# Output of a DFT surrogate for known or invented materials (not simulated directly)

ZnAl2SiAs4 (P-42m, no. 111) was studied in ML-r2SCAN meta-GGA, where its ρ equals 4.2 g cm⁻³. cesium hexachlorostannate(IV) (Fm-3m, no. 225) (at 300 K) was studied in ML-r²SCAN+rVV10, where its heat-carrier mean free path (median) equals 12 nm. BaSr2SnTe4 (P4/mmm, no. 123) was studied in ML-r²SCAN + SOC, where its valence-band spin-splitting constant equals 0.000 eV Å. SrCu2Sn2 (P21/m, no. 11) was studied in ML-r2SCAN meta-GGA, where its reflectivity at 650 nm equals 60 %. ZnMg2In2 (I4/mmm, no. 139) was studied in ML-r2SCAN meta-GGA, where its interband contribution to ε2 at 3 eV equals 6.0. Within ML-r2SCAN meta-GGA, Sc2CoPdSi2 (P-4m2, no. 115) is found to have an interband contribution to ε2 at 0.5 eV of 39. Within ML-r²SCAN+rVV10, amorphous B0.51Si0.49O0.21N1.02 (remark: a learned potential made the glass) is found to have an average bond length of 1.61 Å. MgZn2O3 (Cmc21) was studied in ML-r²SCAN shifted to the HSE06 gap, where its index of refraction at 589 nm equals 1.9. RbBeAsTe3 (Cm, no. 8) was studied in ML-r²SCAN+rVV10, where its vib. free energy (600 K) equals -213 meV per atom. Within ML-r2SCAN meta-GGA, ZnRuP (P-62m) is found to have an interband contribution to ε2 at 1.5 eV of 18. Within ML-r2SCAN meta-GGA, SrPt2AuAl (I-4m2, no. 119) is found to have an elastic tensor component C11 of 141 GPa. Within ML-r2SCAN meta-GGA, BaMg3Al2 (C2/m, no. 12) is found to have a volume of 27 A^3/atom. KVO(WO4)2 (P212121, no. 19) was studied in ML-r2SCAN meta-GGA, where its ρ equals 5.1 g cm⁻³. Within ML-r²SCAN+U and HSE06, Mg2MnVGa2O9 (P-1) is found to have a maximum polar-mode LO frequency ωLO of 844 cm-1. La2Pt4In3Sn (P-4m2, no. 115) was studied in ML-r2SCAN meta-GGA, where its worst-axis ρ0λ equals 46 ×10⁻¹⁶ Ω m². Within ML-HSE06 hybrid DFT, SIn7Sb2Te6 (C2, no. 5) is found to have a ρ of 5.3 g cm⁻³. TiNb14Cu (Cmmm, no. 65) was studied in ML-r2SCAN meta-GGA, where its cohesive energy (E_coh) equals 6.1 eV atom⁻¹. Within ML-r2SCAN meta-GGA, AlVS2O2 (R-3c, no. 167) (at 300 K) is found to have a Wigner coherence term as a percentage of total κL of 3. CaHfSnS6 (P-1, no. 2) was studied in ML-r²SCAN shifted to the HSE06 gap, where its birefringence (λ = 589 nm) equals 0.4. Mg5Ag6Fe (Immm, no. 71) was studied in ML-r2SCAN meta-GGA, where its solar absorptance αs (opaque) equals 23 %. La3YS6 (P-6m2, no. 187) was studied in ML-r²SCAN+rVV10 shifted to the HSE06 gap, where its static electronic birefringence equals 0.03. RuIr2B3 (Amm2, no. 38) was studied in ML-r2SCAN meta-GGA, where its reflectivity at 633 nm equals 45 %. chromic anhydride (P21/m, no. 11) (at 300 K) was studied in ML-r²SCAN+rVV10, where its median lifetime of heat-carrying phonons equals 2.7 ps. Within ML-r²SCAN+U and HSE06, Cr3Mn4Si3O12I (P-43n) is found to have a (k_t²)_max of 0.7 %.